A fitted model's guesses for materials that may not exist

When Pt3Sn(111) in contact with ZrO2(001) (tetragonal zirconia structure) is calculated with ML-r2SCAN+rVV10 (remark: this method failed a lab check), the ideal work of separation (W_sep) is 0.89 J m-2.
We ran ML-r2SCAN with HSE06 band edges on Hf3Rh5 on diamond(001) (remark: this method failed a lab check) and found that its φ_Bn is 4.32 eV.